Estimates from a network trained on simulations for possibly hypothetical materials (not simulated directly)

ML-r2SCAN + spin-orbit coupling run on Cl2FSc (space group P6_3/mmc) finished: CB spin splitting = 0.0 meV
ML-r2SCAN + spin-orbit coupling run on KBaNbS4 (space group P21/m) finished: CB spin splitting = 0.0 meV
ML-r2SCAN + spin-orbit coupling run on Mg(NH2)Cl (space group Pmma) finished: CB spin splitting = 0.0 meV
ML-r2SCAN + spin-orbit coupling run on CdLi2SnTe4 (space group I-4) finished: CB spin splitting = 0.0 meV
ML-r2SCAN + spin-orbit coupling run on ClH7INP4S2 (space group Cc) finished: CB spin splitting = 3.8 meV
ML-r2SCAN + spin-orbit coupling run on Cl6LiPa (space group C2/m) finished: CB spin splitting = 0.0 meV
ML-r2SCAN + spin-orbit coupling run on BaSe3Zr (space group C2/m) finished: CB spin splitting = 0.0 meV
ML-r2SCAN + spin-orbit coupling run on C2H12Br4HgN2O (space group P21/m) finished: CB spin splitting = 0.0 meV
ML-r2SCAN + spin-orbit coupling run on BiNa4Te8Y3 (space group R-3m) finished: CB spin splitting = 0.0 meV
ML-r2SCAN + spin-orbit coupling run on BiK3O6Sr2 (space group C2/m) finished: CB spin splitting = 0.0 meV
ML-r2SCAN + spin-orbit coupling run on ClInSe2Sn (space group P2_1/m) finished: CB spin splitting = 0.0 meV
ML-r2SCAN + spin-orbit coupling run on Bi2STe2 (space group Pnma) finished: CB spin splitting = 0.0 meV